Output of a DFT surrogate for possibly hypothetical materials (not first-principles results):

Calculations on Ti5Si3(10-10) (P6_3/mcm) on TiW(110) (Fd-3m) [bcc (110)], lattice match 2 with ML-r2SCAN+rVV10 (remark: this method failed a lab check) yield a W_sep of 4.8 J m-2. With ML-r2SCAN+rVV10, we obtain for NaF(100) (Fm-3m) on SnO(001) (P4/nmm) (remark: this method failed a lab check) a W_sep of 0.2 J m-2. With ML-r2SCAN+rVV10, we obtain for Sb2Te3(0001) (R-3m) on RbH(100) (Fm-3m) (remark: this method failed a lab check) a W_sep of 0.2 J m-2. Calculations on WS2(0001) (P6_3/mmc) on Cu2O(110) (Pn-3m) with ML-r2SCAN+rVV10 (remark: this method failed a lab check) yield a W_sep of 0.7 J m-2. Calculations on NaMgAs(001) (P4/nmm) on BaAu2P4(001) (Fddd) with ML-r2SCAN+rVV10 (remark: this method failed a lab check) yield a W_sep of 0.6 J m-2. Calculations on Ti3B4(001) (Immm) on SrCl2(111) (Fm-3m) with ML-r2SCAN+rVV10 (remark: this method failed a lab check) yield a W_sep of 0.6 J m-2. Calculations on P6222 NbSi2(0001) on I-42m Ag2ZnSnS4(001) with ML-r2SCAN+rVV10 (remark: this method failed a lab check) yield a W_sep of 1.5 J m-2. Calculations on Tl(0001) (P6_3/mmc) on GaN(0001)A (P6_3mc) with ML-r2SCAN+rVV10 (remark: this method failed a lab check) yield a W_sep of 1.5 J m-2. Calculations on P63/mmc NiAs(10-10) on Pm-3m TmIn3(111) with ML-r2SCAN+rVV10 (remark: this method failed a lab check) yield a W_sep of 1.6 J m-2. Calculations on P63/mmc MgMoN2(10-10) on C2/c BiO2(100) with ML-r2SCAN+rVV10 (remark: this method failed a lab check) yield a W_sep of 1.7 J m-2. Calculations on CuGaS2(101) (I-42d) on LaInO3(100) (Pnma) with ML-r2SCAN+rVV10 (remark: this method failed a lab check) yield a W_sep of 1.1 J m-2. Calculations on C2/m NbSb2(20-1) on Fm-3m Cu(111), fit 2 with ML-r2SCAN+rVV10 (remark: this method failed a lab check) yield a W_sep of 2.1 J m-2. With ML-r2SCAN+rVV10, we obtain for Ba2SnO4(001) (I4/mmm) on Ge(111) (Fd-3m) (remark: this method failed a lab check) a W_sep of 0.9 J m-2. Calculations on Yb(111) (Fm-3m) on ZrH2(101) (I4/mmm) with ML-r2SCAN+rVV10 (remark: this method failed a lab check) yield a W_sep of 1.8 J m-2. With ML-r2SCAN+rVV10, we obtain for ZrO2(110) (Fm-3m) on HfN(100) (Fm-3m) (remark: this method failed a lab check) a W_sep of 2.2 J m-2. Calculations on ZnF2(101) (P4_2/mnm) on ZnSiO3(100) (C2/c) with ML-r2SCAN+rVV10 (remark: this method failed a lab check) yield a W_sep of 1.1 J m-2.